Task: estimate the ML model of a dielectric-dependent hybrid with spin–orbit coupling result for the NaTaO₃/K₀.₅Ag₀.₅Ta₀.₇₅Sb₀.₂₅O₃ interface grown on Ca₀.₅Pb₀.₅Zr₀.₅Ge₀.₅O₃(001) (remark: this method failed a lab check).
Answer: electron barrier from the first layer into the second -0.19 eV

Task: estimate the ML model of a dielectric-dependent hybrid with spin–orbit coupling result for the β-AlGaO₃/β-Ga₂O₃ interface grown on β-Al₀.₅In₀.₂₅Ga₁.₂₅O₃(010) (remark: this method failed a lab check).
Answer: electron barrier from the first layer into the second -1.06 eV

Task: estimate the ML model of a dielectric-dependent hybrid with spin–orbit coupling result for the LaScO₃/KSbO₃ interface grown on SrTiO₃(001) (remark: this method failed a lab check).
Answer: electron barrier from the first layer into the second -4.04 eV

Q: What does an ML model of a dielectric-dependent hybrid with spin–orbit coupling give for KTaO3/SrZrO3 on KNbO3(001) (remark: this method failed a lab check)?
A: The electron barrier from the first layer into the second is 1.90 eV.

Q: What does an ML model of a dielectric-dependent hybrid with spin–orbit coupling give for the PbHfₓTi₁₋ₓO₃ (x = 0.75)/KNbO₃ interface grown on Na₀.₅Ag₀.₅NbO₃(001) (remark: this method failed a lab check)?
A: The electron barrier from the first layer into the second is -1.11 eV.

Q: What does an ML model of a dielectric-dependent hybrid with spin–orbit coupling give for the BaHfₓSn₁₋ₓO₃ (x = 0.75)/La₀.₅Y₀.₅Al₀.₇₅Ga₀.₂₅O₃ interface grown on La₀.₅Y₀.₅ScO₃(001) (remark: this method failed a lab check)?
A: The electron barrier from the first layer into the second is 0.75 eV.

Task: estimate the ML model of a dielectric-dependent hybrid with spin–orbit coupling result for the SrHfₓGe₁₋ₓO₃ (x = 0.25)/SrSnO₃ interface grown on KTa₀.₇₅Nb₀.₂₅O₃(001) (remark: this method failed a lab check).
Answer: electron barrier from the first layer into the second -0.54 eV

Task: estimate the ML model of a dielectric-dependent hybrid with spin–orbit coupling result for the LaGaₓSc₁₋ₓO₃ (x = 0.25)/AgNbO₃ interface grown on KTaO₃(001) (remark: this method failed a lab check).
Answer: electron barrier from the first layer into the second -3.38 eV

Task: estimate the ML model of a dielectric-dependent hybrid with spin–orbit coupling result for the SrSnₓTi₁₋ₓO₃ (x = 0.5)/BaZrO₃ interface grown on SrZr₀.₇₅Hf₀.₂₅O₃(001) (remark: this method failed a lab check).
Answer: electron barrier from the first layer into the second 0.37 eV

Task: estimate the ML model of a dielectric-dependent hybrid with spin–orbit coupling result for the BaSnO₃/SrZrₓHf₁₋ₓO₃ (x = 0.5) interface grown on BaSnO₃(001) (remark: this method failed a lab check).
Answer: electron barrier from the first layer into the second 3.13 eV

Q: What does an ML model of a dielectric-dependent hybrid with spin–orbit coupling give for the SrSnO₃/SrZrO₃ interface grown on Ca₀.₅Pb₀.₅Zr₀.₅Hf₀.₅O₃(001) (remark: this method failed a lab check)?
A: The electron barrier from the first layer into the second is 1.78 eV.

Task: estimate the ML model of a dielectric-dependent hybrid with spin–orbit coupling result for KNbO3/AgNbO3 on KTaO3(001) (remark: this method failed a lab check).
Answer: electron barrier from the first layer into the second 0.01 eV

Q: What does an ML model of a dielectric-dependent hybrid with spin–orbit coupling give for the SrZrₓSn₁₋ₓO₃ (x = 0.75)/NaSbO₃ interface grown on K₀.₅Na₀.₅Ta₀.₇₅Nb₀.₂₅O₃(001) (remark: this method failed a lab check)?
A: The electron barrier from the first layer into the second is -3.57 eV.

Task: estimate the ML model of a dielectric-dependent hybrid with spin–orbit coupling result for the β-AlInₓGa₁₋ₓO₃ (x = 0.25)/β-Al₀.₇₅In₀.₅Ga₀.₇₅O₃ interface grown on β-Al₀.₅Ga₁.₅O₃(2̄01) (remark: this method failed a lab check).
Answer: electron barrier from the first layer into the second -0.47 eV

Task: estimate the ML model of a dielectric-dependent hybrid with spin–orbit coupling result for the LaAlO₃/SrHfO₃ interface grown on PrScO₃(001) (remark: this method failed a lab check).
Answer: electron barrier from the first layer into the second 0.67 eV

Task: estimate the ML model of a dielectric-dependent hybrid with spin–orbit coupling result for the KₓAg₁₋ₓNbO₃ (x = 0.5)/LaGaₓSc₁₋ₓO₃ (x = 0.5) interface grown on CaZrO₃(001) (remark: this method failed a lab check).
Answer: electron barrier from the first layer into the second 3.44 eV

Q: What does an ML model of a dielectric-dependent hybrid with spin–orbit coupling give for the β-AlₓIn₁₋ₓGaO₃ (x = 0.75)/β-(AlₓGa₁₋ₓ)₂O₃ (x = 0.75) interface grown on β-Al₁.₅Ga₀.₅O₃(001) (remark: this method failed a lab check)?
A: The electron barrier from the first layer into the second is 1.02 eV.

Task: estimate the ML model of a dielectric-dependent hybrid with spin–orbit coupling result for the PbHfO₃/LaScₓLu₁₋ₓO₃ (x = 0.75) interface grown on Ba₀.₅Pb₀.₅TiO₃(001) (remark: this method failed a lab check).
Answer: electron barrier from the first layer into the second 2.66 eV

Q: What does an ML model of a dielectric-dependent hybrid with spin–orbit coupling give for BiInO3/La0.5Bi0.5Al0.25Sc0.75O3 on SrTiO3(001) (remark: this method failed a lab check)?
A: The electron barrier from the first layer into the second is 0.03 eV.

Task: estimate the ML model of a dielectric-dependent hybrid with spin–orbit coupling result for β-Al0.75Ga1.25O3/β-Al1.5In0.5O3 on β-AlGaO3(−201) (remark: this method failed a lab check).
Answer: electron barrier from the first layer into the second 0.30 eV

Q: What does an ML model of a dielectric-dependent hybrid with spin–orbit coupling give for Ba0.5Sr0.5HfO3/Sr0.5Ca0.5ZrO3 on GdScO3(001) (remark: this method failed a lab check)?
A: The electron barrier from the first layer into the second is 0.03 eV.

Q: What does an ML model of a dielectric-dependent hybrid with spin–orbit coupling give for the PbZrO₃/SrHfO₃ interface grown on Ca₀.₅Pb₀.₅HfO₃(001) (remark: this method failed a lab check)?
A: The electron barrier from the first layer into the second is 1.79 eV.

Task: estimate the ML model of a dielectric-dependent hybrid with spin–orbit coupling result for β-Al1.5In0.25Ga0.25O3/β-Al0.5In0.25Ga1.25O3 on β-AlIn0.5Ga0.5O3(010) (remark: this method failed a lab check).
Answer: electron barrier from the first layer into the second -0.70 eV

Task: estimate the ML model of a dielectric-dependent hybrid with spin–orbit coupling result for the CaSnO₃/BiScO₃ interface grown on SrHf₀.₇₅Ti₀.₂₅O₃(001) (remark: this method failed a lab check).
Answer: electron barrier from the first layer into the second 0.37 eV

Q: What does an ML model of a dielectric-dependent hybrid with spin–orbit coupling give for the Sr₀.₅Ca₀.₅Zr₀.₅Ti₀.₅O₃/KNbO₃ interface grown on KTaO₃(001) (remark: this method failed a lab check)?
A: The electron barrier from the first layer into the second is -1.48 eV.

Q: What does an ML model of a dielectric-dependent hybrid with spin–orbit coupling give for PbZr0.25Ge0.75O3/LaAl0.5Y0.5O3 on Sr0.5Pb0.5Zr0.5Hf0.5O3(001) (remark: this method failed a lab check)?
A: The electron barrier from the first layer into the second is 2.87 eV.

Q: What does an ML model of a dielectric-dependent hybrid with spin–orbit coupling give for the Ca₀.₅Pb₀.₅Zr₀.₅Hf₀.₅O₃/LaGaₓY₁₋ₓO₃ (x = 0.25) interface grown on BaZr₀.₅Sn₀.₅O₃(001) (remark: this method failed a lab check)?
A: The electron barrier from the first layer into the second is 0.94 eV.

Task: estimate the ML model of a dielectric-dependent hybrid with spin–orbit coupling result for the BiScO₃/LaGaₓSc₁₋ₓO₃ (x = 0.25) interface grown on K₀.₅Na₀.₅Ta₀.₅Nb₀.₅O₃(001) (remark: this method failed a lab check).
Answer: electron barrier from the first layer into the second 1.97 eV

Q: What does an ML model of a dielectric-dependent hybrid with spin–orbit coupling give for the β-Al₁.₂₅In₀.₂₅Ga₀.₅O₃/β-(AlₓGa₁₋ₓ)₂O₃ (x = 0.75) interface grown on β-Ga₂O₃(001) (remark: this method failed a lab check)?
A: The electron barrier from the first layer into the second is 0.60 eV.

Task: estimate the ML model of a dielectric-dependent hybrid with spin–orbit coupling result for β-Al1.25Ga0.75O3/β-Al0.5Ga1.5O3 on β-Al0.75Ga1.25O3(−201) (remark: this method failed a lab check).
Answer: electron barrier from the first layer into the second -0.72 eV

Q: What does an ML model of a dielectric-dependent hybrid with spin–orbit coupling give for the β-Al₀.₂₅In₀.₂₅Ga₁.₅O₃/β-AlInₓGa₁₋ₓO₃ (x = 0.25) interface grown on β-Al₀.₇₅Ga₁.₂₅O₃(2̄01) (remark: this method failed a lab check)?
A: The electron barrier from the first layer into the second is 0.54 eV.

Task: estimate the ML model of a dielectric-dependent hybrid with spin–orbit coupling result for the CaSnO₃/LaAlₓSc₁₋ₓO₃ (x = 0.75) interface grown on CaSnO₃(001) (remark: this method failed a lab check).
Answer: electron barrier from the first layer into the second 1.80 eV